Output of a DFT surrogate for real and hypothetical materials:

When YZrPd₄Al₂ (P6̄m2, #187) is calculated with ML-DFT-r2SCAN, the elastic stiffness C33 is 187 GPa.

We ran ML-r2SCAN+rVV10 on Ba₂IrZnN (P4/mmm, #123) and found that its elastic stiffness C33 is 281 GPa.

We ran ML-r2SCAN+rVV10 on CsLuS2 (P4/mmm) and found that its elastic stiffness C33 is 105 GPa.

We ran ML-DFT-r2SCAN on Pd₂Pt₅Sn (P4/mmm, #123) and found that its elastic stiffness C33 is 276 GPa.

When ZrSc₃As₄ (P3m1, #156) is calculated with ML-DFT-r2SCAN, the elastic stiffness C33 is 166 GPa.

We ran ML-r2SCAN+rVV10 on NaHgAsS₄ (I4̄, #82) and found that its elastic stiffness C33 is 30 GPa.

We ran ML-DFT-r2SCAN on In₅AgP (P4/mmm, #123) and found that its elastic stiffness C33 is 69 GPa.

When VAl4Au3 (I4/mmm) is calculated with ML-DFT-r2SCAN, the elastic stiffness C33 is 177 GPa.

When Ta₂FeSi₄B₄W (Cmm2, #35) is calculated with ML-DFT-r2SCAN, the elastic stiffness C33 is 481 GPa.

We ran ML-r2SCAN+U and HSE06 on Co₃FeSi₂O₈ (Pmc2₁, #26) and found that its elastic stiffness C33 is 235 GPa.

When NaLaSiO₄ (Pnma, #62) is calculated with ML-DFT-r2SCAN, the elastic stiffness C33 is 151 GPa.

When dibarium germanate (Ba₂GeO₄) (Fddd, #70) is calculated with ML-DFT-r2SCAN, the elastic stiffness C33 is 127 GPa.